Surrogate-model predictions

1. hexagonal Re(10-11) covered by orthorhombic TaB(001): surrogate r2SCAN+rVV10 ideal work of separation 5.8 J/m^2
2. Fm-3m Ag(111) on P-3m1 Sm2O2S(0001): surrogate r2SCAN+rVV10 (remark: this method failed a lab check: work of separation) ideal work of separation 0.6 J/m^2
3. orthorhombic CaNb2O4(010) covered by cubic Cu(111): surrogate r2SCAN+rVV10 (remark: this method failed a lab check: work of separation) ideal work of separation 1.4 J/m^2
4. rhombohedral Al4C3(0001) covered by tetragonal V3B2(110): surrogate r2SCAN+rVV10 (remark: this method failed a lab check: work of separation) ideal work of separation 2.8 J/m^2
5. orthorhombic CaCl2(010) covered by orthorhombic Cu2MgSiSe4(010): surrogate r2SCAN+rVV10 ideal work of separation 0.4 J/m^2
6. trigonal Ta2C(01-11) covered by hexagonal Ru7B3(10-10): surrogate r2SCAN+rVV10 ideal work of separation 5.2 J/m^2
7. cubic Au(111) covered by tetragonal NbP(103): surrogate r2SCAN+rVV10 ideal work of separation 2 J/m^2
8. I4/mcm Ta2B(001) on Fd-3m LaPt2(100): surrogate r2SCAN+rVV10 ideal work of separation 3.8 J/m^2
9. Pnma SrIn2O4(100) on P-4m2 InGaSb2(100) [zincblende (110)]: surrogate r2SCAN+rVV10 ideal work of separation 1 J/m^2
10. trigonal CaZn2As2(0001) covered by hexagonal YGa2(0001): surrogate r2SCAN+rVV10 (remark: this method failed a lab check: work of separation) ideal work of separation 2.4 J/m^2
11. triclinic Mg2V2O7(001) covered by tetragonal NbIr(101): surrogate r2SCAN+rVV10 (remark: this method failed a lab check: work of separation) ideal work of separation 1.7 J/m^2
12. YF3(001) (β-YF3 type)/Cu(001) interface: surrogate r2SCAN+rVV10 (remark: this method failed a lab check: a work of adhesion's change between two substrates) ideal work of separation 0.7 J/m^2
13. TaN-terminated Ta2N(11−21) (ε-Fe2N type)/Sr(111) interface: surrogate r2SCAN+rVV10 (remark: this method has passed no lab check, and failed one on pairs that react) ideal work of separation 1.8 J/m^2
14. rhombohedral IrF3(01-12) covered by tetragonal Gd2BiO2(101): surrogate r2SCAN+rVV10 (remark: this method failed a lab check: work of separation) ideal work of separation 2.7 J/m^2
15. Si2N2O(110) (sinoite type)/Ir(001) interface: surrogate r2SCAN+rVV10 (remark: this method failed its lab check) ideal work of separation 2.3 J/m^2
16. R3m NiS(10-11) on P-6m2 MoP(10-11): surrogate r2SCAN+rVV10 ideal work of separation 2.5 J/m^2
17. Mo2N(101) (anti-anatase type)/La(001) interface: surrogate r2SCAN+rVV10 (remark: this method has passed no lab check, and failed one on pairs that react) ideal work of separation 3.4 J/m^2
18. cubic ThRh3(100) covered by cubic Ir(100): surrogate r2SCAN+rVV10 ideal work of separation 5.3 J/m^2
19. tetragonal CuAu(110) covered by cubic NiSi2(110): surrogate r2SCAN+rVV10 ideal work of separation 2.6 J/m^2
20. orthorhombic PtO2(100) covered by monoclinic Ga2O3(100): surrogate r2SCAN+rVV10 ideal work of separation 2 J/m^2
21. rhombohedral Ba3Nb2O8(0001) covered by rhombohedral YOF(0001): surrogate r2SCAN+rVV10 ideal work of separation 0.3 J/m^2
22. tetragonal CoPt(101) covered by hexagonal MoP(10-10): surrogate r2SCAN+rVV10 ideal work of separation 3.5 J/m^2
23. cubic GaN(110) covered by cubic PbS(100): surrogate r2SCAN+rVV10 ideal work of separation 0.8 J/m^2
24. orthorhombic KNbO3(100) covered by cubic Ag(100): surrogate r2SCAN+rVV10 (remark: this method failed a lab check: work of separation) ideal work of separation 0.4 J/m^2
25. hexagonal Be(0001) covered by rhombohedral PtTe(0001): surrogate r2SCAN+rVV10 ideal work of separation 0.7 J/m^2
26. I-4 Zr3Te(110) on P6/mmm ZrB2(0001): surrogate r2SCAN+rVV10 ideal work of separation 7.6 J/m^2
27. I4/mmm HfH2(101) on R-3m RbLaO2(0001): surrogate r2SCAN+rVV10 (remark: this method failed a lab check: work of separation) ideal work of separation 0.2 J/m^2
28. hexagonal Zr5Ge3(10-10) covered by tetragonal Nb5Se4(100): surrogate r2SCAN+rVV10 ideal work of separation 1.6 J/m^2
29. Pmmn Cu3Ge(001) on I-42d AgAlS2(110): surrogate r2SCAN+rVV10 (remark: this method failed a lab check: work of separation) ideal work of separation 1.2 J/m^2
30. P63/mmc Lu(10-11) on P-3m1 Pr2O3(0001): surrogate r2SCAN+rVV10 (remark: this method failed a lab check: work of separation) ideal work of separation 1.9 J/m^2
31. tetragonal CaHCl(001) covered by cubic SrO(100): surrogate r2SCAN+rVV10 ideal work of separation 0.4 J/m^2
32. tetragonal Ba2OTe(001) covered by tetragonal Sn(101): surrogate r2SCAN+rVV10 (remark: this method failed a lab check: work of separation) ideal work of separation 0.5 J/m^2